Surrogate-model predictions (not simulated directly):

[ML-r2SCAN] Cs3U4V10As3O46 (#147): κL (avg., isotopically pure, 300 K, r2SCAN-BTE) = 0.98 W/m·K
[ML-r2SCAN] BeHfN2 (#166): κL (avg., isotopically pure, 300 K, r2SCAN-BTE) = 10.6 W/m·K
[ML-r2SCAN] InLaO3 (#73): κL (avg., isotopically pure, 300 K, r2SCAN-BTE) = 5.5 W/m·K
[ML-r2SCAN] NiGeS (#198), temperature: 300: κL (avg., isotopically pure, 300 K, r2SCAN-BTE) = 18.8 W/m·K
[ML-r2SCAN+rVV10] Cu2MnSnS2Se2 (#2), temperature: 300 K: lattice thermal conductivity without isotope scattering = 3.05 W/m·K
[ML-r2SCAN+rVV10] InGa3Se5 (#1), temperature: 300 K: lattice thermal conductivity without isotope scattering = 0.97 W/m·K
[ML-r2SCAN] Y2Ti2O5Se2 (#139), temperature: 300 K: lattice thermal conductivity without isotope scattering = 6.0 W/m·K
[ML-r2SCAN] ZnInSiBP4 (#15), temperature: 300: κL (avg., isotopically pure, 300 K, r2SCAN-BTE) = 19.0 W/m·K